Surrogate-model predictions

estimated r²SCAN+rVV10 gives Fd-3m C(100) on F-43m AlP(100) a work of interfacial separation of 4.06 J/m2.
estimated r²SCAN+rVV10 gives iron rhodium (110) (Pm-3m) on top of sodium bromide (100) (Fm-3m) (remark: this method failed a lab check: work of separation) a work of interfacial separation of 0.7 J/m2.
estimated r²SCAN+rVV10 gives scandium digermanide (010) (Cmcm) on top of gold(111) (Fm-3m) a work of interfacial separation of 2.5 J/m2.
estimated r²SCAN+rVV10 predicts that R-3c CaCO3(0001) on R-3m RbLaS2(0001) has a work of interfacial separation of 0.33 J/m2.
estimated r²SCAN+rVV10 predicts that niobium diboride (10-11) (P6/mmm) on top of barium hexafluorogermanate (01-12) (R-3m) (remark: this method failed a lab check: work of separation) has a work of interfacial separation of 0.66 J/m2.
estimated r²SCAN+rVV10 predicts that Ti3Ge(110) (I-4) on top of titanium digermanide (010) (Fddd) has a work of interfacial separation of 2.85 J/m2.
estimated r²SCAN+rVV10 predicts that TmAu(110) (Pm-3m) on top of yttrium nitride (100) (Fm-3m) (remark: this method failed a lab check: work of separation) has a work of interfacial separation of 1.61 J/m2.
estimated r²SCAN+rVV10 gives Fm-3m Cu(100) on R-3 CaSnO3(10-14) (remark: this method failed a lab check: work of separation) a work of interfacial separation of 1.24 J/m2.
estimated r²SCAN+rVV10 predicts that silver bromide (100) (Fm-3m) on top of barium titanate (11-20) (R3m) has a work of interfacial separation of 0.66 J/m2.
estimated r²SCAN+rVV10 gives gadolinium scandate (100) (Pnma) on top of lanthanum rhodate (001) (Pnma) a work of interfacial separation of 3.04 J/m2.
estimated r²SCAN+rVV10 predicts that Sb2Te(0001) (P-3m1) on top of YGe(111) (Cmcm) has a work of interfacial separation of 0.83 J/m2.
estimated r²SCAN+rVV10 predicts that TmNiSb(110) (F-43m) on top of Sm2O2Te(103) (I4/mmm) has a work of interfacial separation of 1.4 J/m2.